Values estimated by a neural network for possibly hypothetical materials (not calculations)

Q: What does ML-r2SCAN give for the (110) surface plane of orthorhombic Mn2U (space group Imma)?
A: The WF is 3.62 eV.

Q: What does ML-r2SCAN give for the (001) surface of SrB2S4 (space group P21/c) (from the bulk band edges)?
A: The IP is 5.75 eV.

Task: estimate the ML-r2SCAN result for MoCr47C48 (space group P-62m).
Answer: estimated electronic band gap 0.00 eV

Task: estimate the ML-r2SCAN+rVV10 result for monoclinic Ag2TcCu2FeI10 (space group P21/c).
Answer: m_h 1.94 mₑ

Task: estimate the ML-r2SCAN result for the Rh2Si/InAlAs2 (001) interface.
Answer: specific interface energy γ_i 1.01 J/m^2

Task: estimate the ML-r2SCAN with HSE06 band edges result for an oxygen vacancy defect (v_O) in tetragonal CuDyOSe (space group P4/nmm) (remark: further charges may be stable; 4f levels left out).
Answer: donor level (+1/0) above E_v 1.70 eV

Q: What does ML-r2SCAN and r2SCAN+rVV10 give for tetragonal BeZn3Te4 (space group I-42m)?
A: The high-frequency dielectric constant is 7.57.

Task: estimate the ML-r2SCAN+rVV10 result for the (001) surface plane of monoclinic PdBa2H4 (space group P21/m).
Answer: IP 3.00 eV

Q: What does ML-r2SCAN+rVV10 give for Ta2Se/1L-Bi2Te3?
A: The unrelaxed work of separation W_sep is 0.30 J/m^2.

Q: What does ML-r2SCAN give for a neutral oxygen vacancy defect (v_O) in monoclinic MoLaSbO6 (space group P21/m) (O-rich)?
A: The formation energy is 4.04 eV.

Task: estimate the ML-r2SCAN result for the HfB2/AlGaN2 (000-1) interface.
Answer: specific interface energy γ_i 0.10 J/m^2

Task: estimate the ML-HSE06 result for orthorhombic CrZnFrF6 (space group Imma).
Answer: estimated electronic band gap 5.17 eV

Q: What does ML-r2SCAN+rVV10 with HSE06 band edges give for cubic V3Sb (100)/tetragonal SnO (001) (remark: this method failed a lab check)?
A: The n-type Schottky barrier is -0.02 eV.

Q: What does ML-r2SCAN+U give for VTiBiO6 (space group P42nm)?
A: The m_h is 1.46 mₑ.

Q: What does ML-r2SCAN give for tetragonal ZrMn2S4 (space group P4122) (at 300 K)?
A: The isotopically pure κ_ph is 2.91 W m⁻¹ K⁻¹.

Task: estimate the ML-r2SCAN+rVV10 with HSE06 band edges result for hexagonal Nb2AlC (0001)/trigonal CaZn2As2 (10-11) (remark: this method failed a lab check).
Answer: n-type Schottky barrier 0.44 eV

Q: What does ML-r2SCAN with HSE06's shift give for amorphous Si52Al29Y19 oxynitride with 23% N (remark: a learned potential made the glass; this method failed a lab check)?
A: The estimated Tauc gap is 5.21 eV.

Task: estimate the ML-r2SCAN+rVV10 result for a Tl (0001)/N-ended Ta2N (−12−11) stack (remark: this method failed a lab check).
Answer: ideal work of separation (W_sep) 1.44 J/m^2

Q: What does ML-HSE06 give for triclinic Fe5LiSr4O13 (space group P1)?
A: The estimated electronic band gap is 0.99 eV.

Q: What does an ML model of a dielectric-dependent hybrid + SOC give for BaHf0.5Ti0.5O3/NaSbO3 on Ba0.5Pb0.5Hf0.5Ti0.5O3(001) (remark: this method failed a lab check)?
A: The conduction-band offset (second layer minus the first layer) is -2.11 eV.

Task: estimate the ML-DD-RSH-CAM result for a hydrogen interstitial defect (H_i) in triclinic NaAuI4O12 (space group P1) (remark: further charges may be stable).
Answer: acceptor ionization energy (0/-1) 3.95 eV

Q: What does ML-r2SCAN with HSE06 band edges give for Li on Mg's site in Mg2VN3 (space group Cc) (in the growth that favours it most) (remark: further charges may be stable)?
A: The formation energy for E_F in the middle of the band gap is 1.43 eV.

Task: estimate the ML model of a dielectric-dependent hybrid + SOC result for the Ba0.5Pb0.5Hf0.25Sn0.75O3–BiGaO3 heterointerface, (001) orientation, at the in-plane lattice constant of LSAT (remark: this method failed a lab check).
Answer: valence-band offset (first layer minus the second layer) -0.59 eV

Q: What does ML-r2SCAN give for FrRbCdHgF6 (space group Cc)?
A: The m_h is 1.47 mₑ.